# Learned estimates of DFT results for materials that may not exist (not simulated directly)

Fe3Nb13 (Pm-3m) was studied in ML-r²SCAN, where its incompressibility equals 172 GPa.
Within ML-HSE06, a Cr<sub>Mg</sub> center in BeMgS<sub>2</sub> (I-42d) (remark: further charges may be stable) is found to have a (0/-1) CTL above the VBM of 3.2 eV.
Within ML-r²SCAN, Al<sub>7</sub>Cu<sub>3</sub>O<sub>13</sub>Br (F-43c) (temperature: 300 K) is found to have an isotopically pure κ<sub>ph</sub> of 2.5 W m⁻¹ K⁻¹.
Au<sub>7</sub>Ba<sub>2</sub>Ge (R-3m) was studied in ML-r²SCAN, where its unscreened plasma frequency equals 3.9 eV.
Ti<sub>5</sub>SiC<sub>2</sub> (I4/mcm) was studied in ML-LDA, where its formation energy equals -0.8 eV/atom.
Within ML-r²SCAN, CrVP<sub>2</sub> (Pmc2<sub>1</sub>) is found to have a predicted band gap E<sub>g</sub> of 0.0 eV.
Within ML-r2SCAN+rVV10, bilayer VSe (space group 194) (remark: this method failed a lab check) is found to have an interfacial work of separation of 0.38 J/m2.
In<sub>6</sub>ZnSr (P4/mmm) was studied in ML-r²SCAN (remark: without LO-TO splitting), where its highest phonon wavenumber at q = 0 (without LO–TO splitting) equals 181 cm^-1.
RuTl<sub>2</sub>Cl<sub>6</sub> (I4/mmm) was studied in ML-r2SCAN+rVV10, where its conduction-band effective mass equals 6 m0.
Within ML-r2SCAN with HSE06 band edges, Y5Ge3 on InAlAs2(001) (remark: this method failed a lab check) is found to have an n-type Schottky barrier of 0.2 eV.
PaCaNaO<sub>4</sub> (Pmm2) was studied in ML-HSE06, where its predicted band gap E<sub>g</sub> equals 4.9 eV.
Within ML-r2SCAN+rVV10, Rh(111) on HfC(001) (rock salt structure) (remark: this method failed a lab check) is found to have an ideal work of separation (W<sub>sep</sub>) of 3.6 J/m2.
Within an ML model of a learned potential, amorphous As27Sb17Te56 is found to have a density ρ of 5.7 g/cc.
Within ML-r²SCAN, Ba2CaC6O12 (P42/mnm) (at 300 K) is found to have an isotopically pure κ<sub>ph</sub> of 1.7 W m⁻¹ K⁻¹.
amorphous Si60Al37Ca3 oxynitride with 5% N was studied in ML-r2SCAN+rVV10 (remark: a learned potential made the glass), where its ΔE<sub>form</sub> equals -2.9 eV/atom.
Within ML-r2SCAN with HSE06 band edges, a Cl<sub>O</sub> center in M-terbium tantalate (remark: further charges may be stable; 4f levels left out) is found to have a (+1/0) CTL above the VBM of 4.3 eV.
melt-quenched amorphous Ge<sub>20</sub>Te<sub>28</sub>Se<sub>52</sub> (at.%) was studied in ML-r2SCAN+rVV10 (remark: a learned potential made the glass), where its tensile modulus equals 15 GPa.
Within an ML model of the study of a defect (r2SCAN+rVV10, against HSE06's band edges, with one trapped carrier's self-interaction removed), O on H's site in C3H10NI (Cc) (remark: further charges may be stable) is found to have an E<sub>f</sub>(defect) at E<sub>F</sub> = (E<sub>V</sub> + E<sub>C</sub>)/2 for the most favorable chemical potentials of 1.9 eV.
Within ML-r2SCAN+rVV10, K2Bi8Se13 (C2/m) is found to have a predicted band gap E<sub>g</sub> of 0.9 eV.
a rhombohedral Pt<sub>3</sub>Te<sub>4</sub>(0001)/hexagonal CaIn<sub>2</sub>P<sub>2</sub>(0001) Schottky contact, fit 2 was studied in ML-r2SCAN+rVV10 with HSE06 band edges (remark: this method failed a lab check), where its n-type Schottky barrier equals 1.1 eV.
BaPdSe (P213) was studied in ML-r²SCAN, where its incompressibility equals 54 GPa.
Within ML-r2SCAN+rVV10 with HSE06 band edges, monolayer zirconium disulfide/HfSiS (remark: this method failed a lab check) is found to have an n-type Schottky barrier of 0.3 eV.
Within ML-HSE06, HgSiO<sub>3</sub>(010) (P-1) (from the bulk band edges) is found to have an IP of 7.9 eV.
Sr4CaZnPd6O12 (Fmmm) (temperature: 300) was studied in ML-r2SCAN+rVV10, where its average lattice thermal conductivity κ<sub>L</sub> at 300 K without isotope scattering (Boltzmann transport equation, r2SCAN) equals 2.3 W m⁻¹ K⁻¹.